Estimated by a model fitted to DFT

Task: estimate the ML-estimated HSE06 hybrid DFT result for the complex formed by a P dopant on a Si site and a Zr dopant on a Si site (PSi–ZrSi) in 4H-silicon carbide.
Answer: binding energy (positive if they attract) (P_Si(+1) + Zr_Si(-1) → P_Si–Zr_Si(0)) 0.61 eV

Task: estimate the estimated HSE06 hybrid DFT result for the complex formed by an In dopant on a Mo site and a Re dopant on a Mo site (InMo–ReMo) in molybdenite (molybdenum disulphide) in P6_3/mmc.
Answer: binding energy (positive if they attract) (In_Mo(-2) + Re_Mo(+1) → In_Mo–Re_Mo(-1)) 0.86 eV

Q: What does ML-HSE06 hybrid DFT give for the complex formed by substitutional As and interstitial Na (As_Ge–Na_i) in germanium-I?
A: The binding energy (positive if they attract) (Fermi level at mid-gap) is -0.32 eV.

Q: What does estimated HSE06 hybrid DFT give for the complex formed by a Re dopant on a B site and interstitial Mn (Re_B–Mn_i) in h-boron nitride in P6_3/mmc?
A: The binding energy (positive if they attract) (Re_B(-1) + Mn_i(0) → Re_B–Mn_i(-1)) is 3.35 eV.

Q: What does ML-HSE06 hybrid DFT give for Sn on Ge's site next to vanadium (V, which isn't a vacancy) on Ge's site in zinc-blende SiGe in F-43m (an ordered alloy)?
A: The binding energy (positive if they attract) (Sn_Ge(0) + vanadium_Ge(+1) → Sn_Ge–vanadium_Ge(+1)) is 0.09 eV.

Task: estimate the ML-HSE06 hybrid DFT result for Ca on Hf's site next to P on O's site in monoclinic HfO2 in P21/c.
Answer: binding energy (positive if they attract) (Fermi level at the conduction band's bottom) -0.48 eV

Q: What does ML-estimated HSE06 hybrid DFT give for the complex formed by a Mg dopant on a Si site and a Zr dopant on a Si site (MgSi–ZrSi) in β-silicon nitride?
A: The binding energy (positive if they attract) (Mg_Si(0) + Zr_Si(0) → Mg_Si–Zr_Si(0)) is 0.55 eV.

Task: estimate the estimated HSE06 hybrid DFT result for the complex formed by a Cl dopant on an O site and interstitial N (Cl_O–N_i) in β-gallium(III) oxide.
Answer: binding energy (positive if they attract) (Cl_O(+1) + N_i(-1) → Cl_O–N_i(0)) 0.6 eV

Task: estimate the surrogate HSE06 hybrid DFT result for the complex formed by interstitial H and interstitial O (H_i–O_i) in α-gallium nitride.
Answer: binding energy (positive if they attract) (between neutral defects) 1.61 eV

Task: estimate the ML-estimated HSE06 hybrid DFT result for the complex formed by a Mg dopant on a Ge site and a Zr dopant on a Ge site (MgGe–ZrGe) in α-quartz germania.
Answer: binding energy (positive if they attract) (between neutral defects) 0.97 eV

Task: estimate the ML-estimated HSE06 hybrid DFT result for the complex formed by an As dopant on an O site and a S dopant on an O site (AsO–SO) in B4 zinc oxide.
Answer: binding energy (positive if they attract) (As_O(+1) + S_O(0) → As_O–S_O(+1)) 0.61 eV

Task: estimate the ML-HSE06 hybrid DFT result for the complex formed by an Al dopant on a Hf site and a Na dopant on a Zr site (AlHf–NaZr) in ordered Hf0.5Zr0.5O2 in Pc (long-range-ordered alloy).
Answer: binding energy (positive if they attract) (Al_Hf(-1) + Na_Zr(-3) → Al_Hf–Na_Zr(-4)) -0.1 eV

Q: What does ML-HSE06 hybrid DFT give for the complex formed by antisite F on the Ca sublattice and a Nb dopant on a Ca site (FCa–NbCa) in fluorite calcium fluoride?
A: The binding energy (positive if they attract) (F_Ca(-5) + Nb_Ca(0) → F_Ca–Nb_Ca(-5)) is 1.64 eV.

Task: estimate the ML-estimated HSE06 hybrid DFT result for the complex formed by a Ta dopant on a Ga site and interstitial H (Ta_Ga–H_i) in ZB gallium arsenide.
Answer: binding energy (positive if they attract) (Ta_Ga(0) + H_i(-1) → Ta_Ga–H_i(-1)) 0.59 eV

Q: What does ML-HSE06 hybrid DFT give for the complex formed by a Be dopant on an Al site and a P dopant on an Al site (BeAl–PAl) in alpha-aluminum oxide in R-3c?
A: The binding energy (positive if they attract) (Be_Al(-1) + P_Al(0) → Be_Al–P_Al(-1)) is 0.38 eV.

Q: What does estimated HSE06 hybrid DFT give for the complex formed by a P dopant on a Se site and interstitial Li (P_Se–Li_i) in 2H-tungsten diselenide in P6_3/mmc?
A: The binding energy (positive if they attract) (Fermi level at the conduction band's bottom) is 0.57 eV.